Estimated by a model fitted to DFT

Task: estimate the ML-predicted r2SCAN+rVV10 result for cubic NaH (100) with a cubic Ni3Si (110) overlayer (remark: this method failed a lab check: work of separation).
Answer: ideal work of separation (W_sep) 2.12 J/m^2

Q: What does ML-predicted r2SCAN+rVV10 give for Sr(111) on SiO2(100) (rutile structure) (remark: this method failed a lab check: a work of adhesion's change between two substrates)?
A: The separation work is 0.86 J/m^2.

Q: What does ML-predicted r2SCAN+rVV10 give for cubic Cu (111) with an orthorhombic Ti6Ge5 (010) overlayer?
A: The ideal work of separation (W_sep) is 2.77 J/m^2.

Task: estimate the ML-predicted r2SCAN+rVV10 result for tetragonal WO3 (001) with an orthorhombic Cs2S (100) overlayer.
Answer: ideal work of separation (W_sep) 0.68 J/m^2

Q: What does ML-predicted r2SCAN+rVV10 give for orthorhombic Hf3AlN (001) with a tetragonal Ti4O5 (101) overlayer?
A: The ideal work of separation (W_sep) is 3.09 J/m^2.

Task: estimate the ML-predicted r2SCAN+rVV10 result for monoclinic Pt6Si5 (001) with a trigonal ZrTe2 (0001) overlayer.
Answer: ideal work of separation (W_sep) 1 J/m^2

Q: What does ML-predicted r2SCAN+rVV10 give for I4/mmm Gd2BiO2(001) on Pna21 ZnCl2(100) (remark: this method failed a lab check: work of separation)?
A: The ideal work of separation (W_sep) is 2.1 J/m^2.

Task: estimate the ML-predicted r2SCAN+rVV10 result for Ba (110) on top of La2SiO5 (−101) (remark: this method failed a lab check: a work of adhesion's change between two substrates).
Answer: separation work 0.7 J/m^2

Q: What does ML-predicted r2SCAN+rVV10 give for cubic Co (111) with a cubic Ni (110) overlayer?
A: The ideal work of separation (W_sep) is 3.92 J/m^2.

Task: estimate the ML-predicted r2SCAN+rVV10 result for cubic Rh (100) with a cubic HfIr3 (110) overlayer.
Answer: ideal work of separation (W_sep) 5.68 J/m^2

Q: What does ML-predicted r2SCAN+rVV10 give for cubic Ho2O3 (110) with a cubic Dy2O3 (110) overlayer?
A: The ideal work of separation (W_sep) is 2.81 J/m^2.

Q: What does ML-predicted r2SCAN+rVV10 give for tetragonal ZnSnSb2 (101) with an orthorhombic Na2PtO2 (001) overlayer?
A: The ideal work of separation (W_sep) is 0.66 J/m^2.

Task: estimate the ML-predicted r2SCAN+rVV10 result for Pm-3m TlCl(100) on Pnma GeS(001).
Answer: ideal work of separation (W_sep) 0.24 J/m^2

Q: What does ML-predicted r2SCAN+rVV10 give for I4/mcm Fe2B(001) on Fm-3m NbN(100)?
A: The ideal work of separation (W_sep) is 2.88 J/m^2.

Task: estimate the ML-predicted r2SCAN+rVV10 result for R-3m Bi4Se3(0001) on P-3m1 MgO2H2(0001) (remark: this method failed a lab check: work of separation).
Answer: ideal work of separation (W_sep) 0.25 J/m^2

Q: What does ML-predicted r2SCAN+rVV10 give for I4/mmm ZrH2(101) on Pbcn CaNb2O6(100) (remark: this method failed a lab check: work of separation)?
A: The ideal work of separation (W_sep) is 0.36 J/m^2.

Q: What does ML-predicted r2SCAN+rVV10 give for AgMg (110) on top of TiO2-terminated BaTiO3 (001) (remark: this method failed a lab check: a work of adhesion's change between two substrates)?
A: The separation work is 1.53 J/m^2.

Q: What does ML-predicted r2SCAN+rVV10 give for Fd-3m LaRu2(110) on Pm-3m VTc(100)?
A: The ideal work of separation (W_sep) is 5.11 J/m^2.

Q: What does ML-predicted r2SCAN+rVV10 give for tetragonal AgAlTe2 (101) with a hexagonal Mg (10-10) overlayer (remark: this method failed a lab check: work of separation)?
A: The ideal work of separation (W_sep) is 0.94 J/m^2.

Q: What does ML-predicted r2SCAN+rVV10 give for cubic CdSe (110) with a cubic YbHg (111) overlayer (remark: this method failed a lab check: work of separation)?
A: The ideal work of separation (W_sep) is 1.37 J/m^2.

Task: estimate the ML-predicted r2SCAN+rVV10 result for Fm-3m NbN(100) on Fm-3m Pd(111).
Answer: ideal work of separation (W_sep) 3.26 J/m^2

Task: estimate the ML-predicted r2SCAN+rVV10 result for TiSi2 (010) (Cmcm) with a tetragonal Mo5Ge3 (100) overlayer.
Answer: ideal work of separation (W_sep) 3.24 J/m^2

Task: estimate the ML-predicted r2SCAN+rVV10 result for cubic Al (111) with a tetragonal Nb5Si3 (110) overlayer.
Answer: ideal work of separation (W_sep) 3.26 J/m^2

Q: What does ML-predicted r2SCAN+rVV10 give for cubic InAs (100) with a cubic LaN (100) overlayer?
A: The ideal work of separation (W_sep) is 1.08 J/m^2.

Task: estimate the ML-predicted r2SCAN+rVV10 result for cubic PdAs2 (111) with a tetragonal CuAl2 (110) overlayer.
Answer: ideal work of separation (W_sep) 2.54 J/m^2

Task: estimate the ML-predicted r2SCAN+rVV10 result for cubic MgAl2O4 (110) with a monoclinic Pd7Se2 (001) overlayer (remark: this method failed a lab check: work of separation).
Answer: ideal work of separation (W_sep) 1.12 J/m^2

Q: What does ML-predicted r2SCAN+rVV10 give for cubic Rb2TeCl6 (111) with a cubic Cu (110) overlayer (remark: this method failed a lab check: work of separation)?
A: The ideal work of separation (W_sep) is 0.88 J/m^2.

Task: estimate the ML-predicted r2SCAN+rVV10 result for Cd (0001) on top of MoB (110) (remark: this method has passed no lab check, and failed one on pairs that react).
Answer: separation work 1.89 J/m^2

Q: What does ML-predicted r2SCAN+rVV10 give for cubic Cs2SnCl6 (110) with a W (110) (Pm-3n) overlayer (remark: this method failed a lab check: work of separation)?
A: The ideal work of separation (W_sep) is 1.31 J/m^2.

Task: estimate the ML-predicted r2SCAN+rVV10 result for cubic BAs (111)A with a cubic Co2MnSi (111) overlayer (remark: this method failed a lab check: work of separation).
Answer: ideal work of separation (W_sep) 3.58 J/m^2

Q: What does ML-predicted r2SCAN+rVV10 give for orthorhombic LaInO3 (001) with a W (110) (Pm-3n) overlayer (remark: this method failed a lab check: work of separation)?
A: The ideal work of separation (W_sep) is 2.76 J/m^2.

Q: What does ML-predicted r2SCAN+rVV10 give for tetragonal HfO2 (001) with a tetragonal K2HgO2 (001) overlayer?
A: The ideal work of separation (W_sep) is 0.32 J/m^2.